Surrogate-model predictions

- o-HfO2 in Pca21, no. 29, As_Hf-F_O: estimated HSE06 hybrid DFT (remark: shallow levels aren't counted) E_CBM - E(5-/6-) 0.16 eV
- 4H-SiC in P63mc, In on Si's site next to interstitial H: ML-estimated HSE06 hybrid DFT pairing energy (energy cost of separating the pair) for neutral pair from neutral constituents 3.17 eV